ML estimates for known or invented materials (not calculations)

With ML-r2SCAN+rVV10 and r2SCAN, we obtain for tetragonal Cs2 F4 Se1 [No. 123] a Fröhlich α (electrons) of 8.6. With ML-r²SCAN, we obtain for LiZn2AlS4 [I-42m] a Fröhlich α (electrons) of 0.72. With ML-r²SCAN, we obtain for rhombohedral Bi1 O6 Tb3 [No. 148] a Fröhlich α (electrons) of 4.3. With ML-r²SCAN, we obtain for Lu12Zr11PO41N [P1] a Fröhlich α (electrons) of 9.1. Calculations on rhombohedral O6 Rb6 U1 [No. 148] with ML-r²SCAN yield a Fröhlich α (electrons) of 12.0. With ML-r²SCAN, we obtain for W2ZrPt4Sb4 [I-42m] a Fröhlich α (electrons) of 0.148. With ML-r2SCAN+rVV10 and r2SCAN, we obtain for triclinic C10H12O14Dy2 [No. 2] a Fröhlich α (electrons) of 8.2. Calculations on orthorhombic La3 O7 Pu1 [No. 63] with ML-r²SCAN yield a Fröhlich α (electrons) of 8.6. Calculations on Sr-hardystonite (strontium zinc silicate) with ML-r²SCAN yield a Fröhlich α (electrons) of 2.57. With ML-r2SCAN+rVV10 and r2SCAN, we obtain for monoclinic Ag1 Ga1 S1 Se1 [No. 9] a Fröhlich α (electrons) of 0.329. With ML-r²SCAN, we obtain for trigonal Al1 Cu2 O4 Sc1 [No. 164] a Fröhlich α (electrons) of 1.10. With ML-r²SCAN, we obtain for orthorhombic Ag2 Mg1 S4 Ti1 [No. 19] a Fröhlich α (electrons) of 1.21. With ML-r²SCAN, we obtain for monoclinic Ba1 H12 Li4 N8 Ra3 [No. 14] a Fröhlich α (electrons) of 3.04. Calculations on monoclinic As2 Ga1 Li1 S7 [No. 5] with ML-r²SCAN yield a Fröhlich α (electrons) of 1.74. With ML-r2SCAN+rVV10 and r2SCAN, we obtain for SrLaCuTe2S [Cmcm] a Fröhlich α (electrons) of 1.21. Calculations on trigonal Ag2 Ca1 Se2 [No. 164] with ML-r2SCAN+rVV10 and r2SCAN yield a Fröhlich α (electrons) of 0.61.